CdTiO₃ (P1̄, #2) was studied in ML-r2SCAN (remark: without LO-TO splitting), where its highest optical phonon frequency at Γ equals 817 cm⁻¹. V₂Hf₂O₇ (P1̄, #2) was studied in ML-r2SCAN+U (remark: without LO-TO splitting), where its highest optical phonon frequency at Γ equals 762 cm⁻¹. Within ML-r2SCAN+U, Li₃Sc₂VO₆ (P1̄, #2) (remark: without LO-TO splitting) is found to have a highest optical phonon frequency at Γ of 647 cm⁻¹. W₃MoSe₈ (P6̄m2, #187) was studied in ML-r2SCAN+rVV10 (remark: without LO-TO splitting), where its highest optical phonon frequency at Γ equals 347 cm⁻¹. Zn₁₅NiO₁₆ (P1̄, #2) was studied in ML-HSE06 (remark: without LO-TO splitting), where its highest optical phonon frequency at Γ equals 579 cm⁻¹. Within ML-r2SCAN, Na₂Ge₂O₅ (I4₁, #80) (remark: without LO-TO splitting) is found to have a highest optical phonon frequency at Γ of 867 cm⁻¹. Within ML-r2SCAN, In2GaN3 (Cmc21) (remark: without LO-TO splitting) is found to have a highest optical phonon frequency at Γ of 648 cm⁻¹. Within ML-r2SCAN, PbTa₂O₆ (Pbam, #55) (remark: without LO-TO splitting) is found to have a highest optical phonon frequency at Γ of 911 cm⁻¹. CdCo₆P₄ (P6̄m2, #187) was studied in ML-r2SCAN (remark: without LO-TO splitting), where its highest optical phonon frequency at Γ equals 436 cm⁻¹. Within ML-r2SCAN+rVV10, Pm₇As₃Se₁₁ (Fm3̄m, #225) (remark: without LO-TO splitting) is found to have a highest optical phonon frequency at Γ of 217 cm⁻¹. CsSrF₃ (Pm3̄m, #221) was studied in ML-r2SCAN (remark: without LO-TO splitting), where its highest optical phonon frequency at Γ equals 342 cm⁻¹. AgBe2AlS4 (I4/mmm) was studied in ML-r2SCANh (remark: without LO-TO splitting), where its highest optical phonon frequency at Γ equals 607 cm⁻¹. Within ML-r2SCAN, LaTiVO₆ (Cm, #8) (remark: without LO-TO splitting) is found to have a highest optical phonon frequency at Γ of 887 cm⁻¹. Ti₅Be₂B₈ (Cmmm, #65) was studied in ML-r2SCAN (remark: without LO-TO splitting), where its highest optical phonon frequency at Γ equals 942 cm⁻¹. Within ML-r2SCAN, LaGaO₂Te (I4mm, #107) (remark: without LO-TO splitting) is found to have a highest optical phonon frequency at Γ of 519 cm⁻¹. Within ML-r2SCAN, Rb₂BaPt₂(CN)₈ (P4/mmm, #123) (remark: without LO-TO splitting) is found to have a highest optical phonon frequency at Γ of 2290 cm⁻¹.